Machine-learning estimates for known or invented materials

Crystal	Symmetry	Case	Functional	Result
C19H15RuSe3P	P1	-	ML-r2SCAN+rVV10 shifted to the HSE06 gap	predicted absorption onset energy minus bandgap 0.073 eV
FeCu7Sn9Ru14	I4mm	-	ML-DFT-r2SCAN	mean ε2 over 800–2500 nm (interband only, no Drude term) 35.2
KTiF6	P4/n	-	ML-r2SCAN+rVV10 shifted to the HSE06 gap	birefringence (λ = 589 nm) 0.112
La4BiSe3	I4/mmm	-	ML-r2SCAN+rVV10	CIELAB lightness L* 55.5
C18H14N2O4S	P-1	at 300 K	ML-r2SCAN+rVV10	κ_lat 1.78 W/mK
BaRh2Au	P4/mmm	-	ML-DFT-r2SCAN	C_abs/V of a small sphere in water (700–1350 nm) 5.02 μm²/μm³
GdGaAg2Bi2	P63/mmc	-	ML-r2SCAN+rVV10	degree of transport spin polarisation 3 %
RaSrZn2F8	I-4	-	ML-DFT-r2SCAN	phonon band center 218 cm-1
SrZnOSe	P63mc	-	ML-DFT-r2SCAN	phonon free energy Fph(298 K) -14 meV atom⁻¹
PdPt2In2	C2/c	-	ML-DFT-r2SCAN	CIELAB lightness L* 79.2
Rb5IBr4	Immm	-	ML-r2SCAN+rVV10	electron effective mass along [001] 0.37 m_0
PtMoSeS3	P3m1	-	ML-r2SCAN+rVV10 and r2SCAN	vibrational frequency with the highest IR intensity 350 cm-1